ML-r²SCAN+rVV10 gives KInPaCl6 [P-31c, trigonal] a predicted energy gap including spin-orbit interaction of 1.01 eV.
ML-HSE06 predicts that C8H8FNO [Cc] has a predicted energy gap including spin-orbit interaction of 4.52 eV.
ML-HSE06 gives NiS2O6 [Aea2] a predicted energy gap including spin-orbit interaction of 4.55 eV.
ML-HSE06 predicts that LaNdCr2Ga4O12 [P-1, triclinic] (remark: 4f levels left out) has a predicted energy gap including spin-orbit interaction of 4.40 eV.
ML-r²SCAN gives Pr3Mn4Sn4 [Immm, orthorhombic] (remark: 4f levels left out) a predicted energy gap including spin-orbit interaction of 0.00 eV.
ML-r²SCAN+rVV10 predicts that C12H14Br2N2O8 [P-1, triclinic] has a predicted energy gap including spin-orbit interaction of 3.60 eV.
ML-HSE06 predicts that C9H8Cl3NO2 [P-1] has a predicted energy gap including spin-orbit interaction of 3.92 eV.
ML-HSE06 gives Sn4(CO3)I6·H2O [P21/m] a predicted energy gap including spin-orbit interaction of 2.30 eV.
ML-r²SCAN predicts that Ti6Sn2Si [P-62m, hexagonal] has a predicted energy gap including spin-orbit interaction of 0.00 eV.
ML-HSE06 gives In2Sb2Ir2Pd [P1] a predicted energy gap including spin-orbit interaction of 0.00 eV.
ML-HSE06 predicts that C10H7F2MnO2 [P-1, triclinic] has a predicted energy gap including spin-orbit interaction of 4.76 eV.
ML-r²SCAN predicts that In6IrSe12 [R-3, rhombohedral] has a predicted energy gap including spin-orbit interaction of 0.00 eV.
ML-HSE06 gives Ag2SnSiSe4 [Pmn21, orthorhombic] a predicted energy gap including spin-orbit interaction of 1.84 eV.
ML-r²SCAN+rVV10 gives La8Y4Tl3Te6Se3 [P2/m, monoclinic] a predicted energy gap including spin-orbit interaction of 0.00 eV.
ML-r²SCAN predicts that Nb6Ni8Sn9 [F-43m, cubic] has a predicted energy gap including spin-orbit interaction of 0.38 eV.
ML-r²SCAN gives MgAl4H3O8 [P21/c, monoclinic] a predicted energy gap including spin-orbit interaction of 5.93 eV.